Estimates for ideal, clean interfaces

P6₃/mcm Zr₅Si₃ (10-10) on a P6₃/mmc Ru (0001) substrate by estimated r2SCAN+rVV10 -> work of separation 4.84 J/m^2
Fm-3m Co(111) on P21 HfZrO4(001) [ferroelectric hafnia (100)] by estimated r2SCAN+rVV10 (remark: this method failed a lab check: work of separation) -> work of separation 1.52 J/m^2
Pm-3m YMg (110) on an I4/mcm Pt₃Ge (211) substrate by estimated r2SCAN+rVV10 -> work of separation 4.12 J/m^2
Fm-3m LaSe (100) on a R-3 MgTiO₃ (0001) substrate by estimated r2SCAN+rVV10 (remark: this method failed a lab check: work of separation) -> work of separation 1.5 J/m^2